{"compound": "ErTa4Si2W3", "space_group": "P2/m", "method": "ML-DFT-r2SCAN", "bulk resistivity at room temperature [μΩ cm]": 47}